Output of a DFT surrogate:

Compound & Symmetry & System & Method & Remark & Transition level ε(0/1+) measured from the VBM [eV] \\
\hline
orthorhombic CaZrO3 (calcium zirconium oxide) & No. 62 & Cl_O center & ML-r²SCAN with HSE06 band edges & further charges may be stable & 5.49 \\